Rough figures, taken from calculations and perturbed at random

As on interstitial sites in charge state +5 in α-Al2O3 was studied in approximate r2SCAN (remark: r2SCAN's barrier changed by +0.56 eV from the smaller supercell to the larger, so it may not be converged in the cell's size), where its migration barrier (in all three dimensions) equals 4.07 eV.

P_N–V_N pair in WC-type TaN was studied in approximate r2SCAN, where its hopping barrier for long-range diffusion (within the (0 0 1) plane) equals 5.16 eV.

The -2 state of S(i) in HfZrO4 (Pc) (ordered ferroelectric) was studied in approximate r2SCAN (remark: In r2SCAN a form with the displaced host atom further from the guest, or the host further rearranged, lies up to 0.2 eV below the lowest compact form), where its rate-limiting migration barrier (within the (0 1 0) plane) equals 1.67 eV.

Within approximate r2SCAN, Cu hopping via vacancies in ZnSe (F-43m) (zinc-blende, on Zn's site, paired with a vacancy of Zn, charge -3) (remark: The guest and the vacancy have formal charges of one sign, so they may repel, and be kept together only by the definition) is found to have a diffusion barrier (in all three dimensions) of 1.52 eV.

Interstitial La diffusion in ZrSiO4 (I41/amd) (zircon-type, charge +3) was studied in approximate HSE06 (remark: In r2SCAN a form with the displaced host atom further from the guest, or the host further rearranged, lies up to 0.2 eV below the lowest compact form), where its activation energy for migration (along [0 0 1]) equals 1.75 eV.

Mobile interstitial Cr [+3] in InGaZnO4 (ordered crystalline, unpaired electrons: 3) was studied in approximate r2SCAN (remark: r2SCAN's barrier changed by +0.41 eV from the smaller supercell to the larger, so it may not be converged in the cell's size), where its migration barrier (along [0 1 0]) equals 1.37 eV.

Within approximate HSE06, substitutional N on the O sublattice diffusing with a O vacancy with charge -1 in β-Ga2O3 is found to have a long-range migration barrier (along [0 1 0]) of 3.64 eV.

Within approximate r2SCAN, Zn interstitial carrying total charge 0 in La2O3 (P-3m1) (hexagonal) is found to have a migration barrier (within the (0 0 1) plane) of 1.14 eV.

Within approximate r2SCAN, H_i [-1] in zinc-blende AlAs is found to have an activation energy for migration (in all three dimensions) of 0.81 eV.

Within approximate HSE06, K_int(+1) in litharge-type SnO is found to have a kinetic barrier to long-range diffusion (within the (0 0 1) plane) of 0.11 eV.

The +1 state of Cu(i) in SnO2 (rutile) was studied in approximate r2SCAN, where its migration barrier (along [0 0 1]) equals 0.13 eV.

Vacancy-assisted Mn on Ni sites (with V_Ni) in fluorite-type NiSi2 was studied in approximate r2SCAN (remark: The final single points moved r2SCAN's barrier by +0.35 eV, so it depends on the k-points, or on which electronic state a run finds; In r2SCAN the search met a form with two or more host atoms on other elements' sites, 1.5 eV under the path's top; The r2SCAN search in 96 sites also met a path whose top is at only about 3.0 eV), where its migration barrier (in all three dimensions) equals 3.98 eV.